All results below come from a machine-learned surrogate that estimates what the named method would give; none is a calculation or measurement. Some random noise has been added.

The surrogate HSE06 data give the E_bind (energy cost of separating the pair) for neutral defects for silicon-site rhenium next to an interstitial lithium atom in zinc-blende Si0.5Ge0.5 (F-43m, cubic, chemically ordered alloy) as 1.2 eV.
Checked the surrogate HSE06 interstitial trapping energy for the nickel interstitial trapped by a vacancy with four C on neighbouring lattice sites in diamond-cubic Ge (Fd3̄m, no. 227) (remark: all defects neutral) and got about 1.9 eV.
The entry for a zinc–barium defect pair (Zn_Si–Ba_Ge) in zinc-blende Si₀.₅Ge₀.₅ (an ordered alloy) records the surrogate HSE06 complex binding energy for neutral defects (> 0 is attractive) as 1.80 eV.
The binding energy (neutral pair from neutral constituents, > 0 is attractive) for a defect pair of chlorine in an interstitial position and hydrogen in an interstitial position (Cl(i)–H(i)) in diamond cubic Si, according to surrogate HSE06, is about 0.74 eV.
What does surrogate HSE06 give for the E_bind (positive if bound) for neutral pair from neutral constituents of the (Zr_Si–Vac_Si) defect complex in Si-I? 3.3 eV.
Checked the surrogate HSE06 binding energy (isolated defects minus complex) for neutral pair from neutral constituents for the N–Al complex (N_{Ge}–Al_{Ge}) in zinc blende SiGe (F-43m, an ordered alloy) and got 1.1 eV.
Entry for the Mn_{Ge}–Zr_{i} complex in zinc blende Si0.5Ge0.5 (F-43m, modeled as an ordered alloy): surrogate HSE06 binding energy (positive if they attract) (between neutral defects) = 2.17 eV.
The entry for the complex formed by interstitial Cl and a substitutional Zn atom in germanium records the surrogate HSE06 binding energy for neutral defects (energy cost of separating the pair) as 0.98 eV.
The entry for Al on Ge's site next to Ru on Ge's site in diamond-cubic Ge (Fd-3m) records the surrogate HSE06 binding energy E_b for neutral defects (energy cost of separating the pair) as -0.1 eV.
Here the incremental interstitial binding energy for a vacancy whose nearest neighbours include three Sn in diamond cubic Si (Fd-3m) after capturing interstitial silver (remark: all defects neutral) is given by surrogate HSE06 as about 2.6 eV.
Density functional theory with surrogate HSE06 puts the binding energy (neutral pair from neutral constituents, positive if bound) for a Cu–Co defect pair (Cu_i–Co_Ge) in zinc-blende SiGe (an ordered alloy) at 1.66 eV.
We report the surrogate HSE06 binding energy (positive if they attract) (between neutral defects) for the Sc-S pair (Sc_Si–S_i) in zinc-blende Si0.5Ge0.5 (atomically ordered alloy) as 1.99 eV.
